1. monoclinic HfS3 (001)/CaFe2O4-type CdRh2O4 (101) heterojunction: ML-r2SCAN+rVV10 with HSE06 band edges valence offset (film less substrate) -0.45 eV
2. TaO2H (P6/mmm): ML-r²SCAN formation energy -2.18 eV/atom
3. LaMgNiGe2 (P4/nmm): ML-r²SCAN plasma frequency 3.72 eV
4. HgLu2Pd (Fmmm), (131) surface: ML-r2SCAN+rVV10 surface energy 1.34 J/m2
5. K2LiNbO4 (P2/c), (021) surface: ML-r²SCAN surface energy 0.47 J/m2
6. Y dissolved in Al at 650 K: ML-r²SCAN free energy of segregation to grain boundaries -0.92 eV
7. Pt4Sr3Zn7 (P2/m): ML-r²SCAN predicted band gap 0.00 eV
8. FeNbO2F4 (Cmmm): ML-r2SCAN+U+rVV10 hole mass 1.68 m_e
9. AuAl2 (111)–1L MoS2 interface: ML-r2SCAN+rVV10 with HSE06 band edges (remark: this method failed a lab check) electron barrier 0.49 eV
10. Ge0.03As0.13Se0.84 glass: ML-r2SCAN+D3 (remark: a learned potential made the glass) formation energy 0.03 eV/atom
11. CN3V4 (P-6m2): ML-HSE predicted band gap 0.00 eV
12. Nb6S2Se4Si3Te12 (Pm): ML-r²SCAN bulk modulus 24.1 GPa
13. Cd2F3HgP3Sr3 (Cc), (20-1) surface: ML-r²SCAN ionization potential 3.84 eV
14. Ge–Si0.875Ge0.09375Sn0.03125 heterointerface, strained to Si (001): ML-HSE06 + spin-orbit coupling (remark: this method failed a lab check) electron barrier from the first layer into the second -0.38 eV
15. In0.625Ga0.375As0.625P0.375–GaSb0.5As0.5 heterointerface, strained to InP (001): ML-HSE06 + spin-orbit coupling (remark: this method failed a lab check) electron barrier from the first layer into the second 0.35 eV
16. ScRe4C14O14I3 (C2/c), (001) surface: ML-r2SCAN+rVV10 ionization potential 6.22 eV
17. GdUO3 (P21): ML-HSE06, on the structure from r2SCAN electronic permittivity in HSE06 5.77
18. B6Ge2Mn21 (Fm-3m): ML-r²SCAN (remark: without LO-TO splitting) highest zone-center phonon 560 cm-1
19. Ta6C5 (C2/m): ML-r²SCAN resistivity at 300 K 27.7 μΩ cm
20. amorphous W53Zn47 oxide: ML-r2SCAN+rVV10 (remark: a learned potential made the glass) Young's modulus 48.1 GPa
21. ZnWO4 (P2/c), Li on Zn's site: ML-HSE (remark: further charges may be stable) transition level above valence band (0/-1) 0.55 eV
22. NTi (Fm-3m): ML-r²SCAN mean linear thermal expansion at 300 K 6.9 ppm/K
23. Pt (001) bonded to YTaO4 (−111): ML-r2SCAN+rVV10 with HSE06 band edges electron barrier 2.59 eV
24. Fe (110) bonded to baddeleyite-structured HfO2 (001): ML-r2SCAN+rVV10 (remark: this method failed a lab check) work of separation 1.93 J/m²
25. amorphous Si76Ba10B7Zr7 oxynitride with 55% N: ML-r²SCAN (remark: a learned potential made the glass) static dielectric constant 8.5
26. InSc6Zn5 (P4/mmm), (113) surface: ML-r²SCAN work function 3.78 eV
27. Be2GeP4Si (I-4), temperature: 300: ML-r²SCAN mean lattice thermal conductivity with one isotope of each element at 300 K by the Boltzmann equation in r2SCAN 83 W/(m K)
28. AlO5SiTi (Pnma): ML-r2SCAN+U formation energy -3.22 eV/atom
29. CCa2I2N2 (C2/m): ML-r²SCAN shear modulus 13.6 GPa
30. Ga2GeMgN4 (Amm2): ML-r2SCAN, without spin-orbit coupling, over all directions electron effective mass 0.227 m_e
31. Cu2GaGe (Pmmn), neutral germanium vacancy defect (Vac_Ge), Ge-rich: ML-r²SCAN formation energy 0.63 eV
32. In2PdRh7TiW (P4/mmm): ML-r²SCAN plasma frequency 3.32 eV